At the ML-r2SCAN meta-GGA level, the (101) facet of CaSi₂O₅ (space group Pnna, no. 52) shows a valence band maximum below the vacuum level of 6.46 eV.
According to ML-r2SCAN meta-GGA, the (0001) surface of NaIr2O6 (space group P-31m) has a surface energy σ of 0.36 J m⁻².
At the ML-r2SCAN+rVV10 level, hexagonal V₂AlC(0001) grown on tetragonal ScPO₄(100) (remark: this method failed a lab check) shows a separation work of 1.68 J m⁻².
According to an ML model of the study of a defect (r2SCAN+rVV10, against HSE06's band edges, with one trapped carrier's self-interaction removed), a Ga dopant on a P site in Al₁₃AsP₁₀S₃ (space group P3, no. 143) (remark: further charges may be stable) has a defect formation energy at mid-gap under the most favorable growth conditions of 2.39 eV.
At the ML-r2SCAN with HSE06 band edges level, a VNi₂Ga/GaP(110) Schottky contact (remark: this method failed a lab check) shows an electron Schottky barrier of 1.16 eV.
At the ML-r2SCAN+rVV10 with HSE06 band edges level, a Zn dopant on a S site in AlCdCe₃S₇ (space group P6₃, no. 173) (remark: further charges may be stable) shows a (0/1−) CTL above the VBM of 2.17 eV.
According to ML-r2SCAN meta-GGA, PtBiZn₇La₅Sr₄ (space group P2/m, no. 10) has an incompressibility of 38.6 GPa.
At the ML-r2SCAN meta-GGA level, Mo₂ZnCu₄Fe (space group P4/mmm, no. 123) shows an enthalpy of formation of 0.14 eV atom⁻¹.